Estimates for ideal, clean interfaces

RuSi (110) covered by V (110) / surrogate r2SCAN+rVV10 (remark: this method has passed no lab check, and failed one on pairs that react) / ideal work of separation: 4.65 J m-2
O-ended PtCoO2 (0001) covered by CuPd (110) / surrogate r2SCAN+rVV10 (remark: this method has passed no lab check, and failed one on pairs that react) / ideal work of separation: 2.84 J m-2
monoclinic CoGe (100)/rhombohedral MoB2 (01-12) stack / surrogate r2SCAN+rVV10 / ideal work of separation: 3.71 J m-2
R3m BaTiO3(11-20) on I-42d CdSiAs2(110) / surrogate r2SCAN+rVV10 / ideal work of separation: 1.24 J m-2
tetragonal TaO2 (110)/CdSb-type ZnAs (001) stack / surrogate r2SCAN+rVV10 (remark: this method failed a lab check: work of separation) / ideal work of separation: 0.78 J m-2
orthorhombic SrSn (001)/cubic YSb (100) stack / surrogate r2SCAN+rVV10 / ideal work of separation: 0.75 J m-2
monoclinic Pt3Si (110)/monoclinic TaON (100) stack / surrogate r2SCAN+rVV10 (remark: this method failed a lab check: work of separation) / ideal work of separation: 1.5 J m-2
I4/mmm TiAl3(101) on I41/amd YSi2(103) / surrogate r2SCAN+rVV10 / ideal work of separation: 2.61 J m-2
Imm2 Cu2GeTe3(121) on I4/mmm NbPd3(112) / surrogate r2SCAN+rVV10 / ideal work of separation: 2.19 J m-2
Cmcm TiSi2(010) on Pm-3m TmMg(100) / surrogate r2SCAN+rVV10 / ideal work of separation: 3.26 J m-2
orthorhombic SrSn (001)/orthorhombic Nb2C (100) stack / surrogate r2SCAN+rVV10 / ideal work of separation: 2.11 J m-2
Sb(0001) on ZrC(110) (rock salt structure) / surrogate r2SCAN+rVV10 (remark: this method has passed no lab check, and failed one on pairs that react) / ideal work of separation: 1.81 J m-2